{"formula": "Hf3ZrPd4O16", "sg": "P-1", "xc": "ML-r²SCAN", "optical anisotropy Δn": 0.251}
{"formula": "Ra12Hf6Zr5TiO36", "sg": "C2/m", "xc": "ML-r2SCAN, of the electrons alone, at long wavelengths", "optical anisotropy Δn": 0.011}
{"formula": "FeAsP", "sg": "I-42m, No. 121", "xc": "ML-r²SCAN", "optical anisotropy Δn": 0.168}
{"formula": "BaSnTeO6", "sg": "P312, No. 149", "xc": "ML-HSE06", "optical anisotropy Δn": 0.108}
{"formula": "Dy2O2(WO4)", "sg": "C2/c, No. 15", "xc": "ML-r²SCAN", "optical anisotropy Δn": 0.073}
{"formula": "ZnSeF6", "sg": "R-3", "xc": "ML-r²SCAN", "optical anisotropy Δn": 0.018}
{"formula": "Zn4Hg2Pt3O12", "sg": "I-42d", "xc": "ML-r²SCAN", "optical anisotropy Δn": 0.060}
{"formula": "SnCaSe3", "sg": "P42/mnm", "xc": "ML-HSE06", "optical anisotropy Δn": 0.095}